Surrogate-model predictions

4H-SiC, vacancy-mediated I diffusion on the Si sublattice, 2- charge state by ML-predicted HSE06 -> migration barrier 3.9 eV
ZnTe (space group F-43m), Si migration by the vacancy mechanism, zinc-blende, on Zn's site, paired with a vacancy of Zn, charge -2 by estimated HSE06 -> migration barrier 1.8 eV